Estimates for ideal, clean interfaces

1. hexagonal Co (10-10) covered by cubic LaCd (100): surrogate r2SCAN+rVV10 work of separation 3.55 J m⁻²
2. hexagonal MoS2 (0001) covered by hexagonal Ta4AlC3 (0001): surrogate r2SCAN+rVV10 (remark: this method failed a lab check: work of separation) work of separation 2.11 J m⁻²
3. film of Al3Sc (111) on Sc-terminated ScB2 (0001): surrogate r2SCAN+rVV10 (remark: this method has passed no lab check, and failed one on pairs that react) work of separation 2.74 J m⁻²
4. film of NiAl (110) on RuSi (110): surrogate r2SCAN+rVV10 (remark: this method has passed no lab check, and failed one on pairs that react) work of separation 3.55 J m⁻²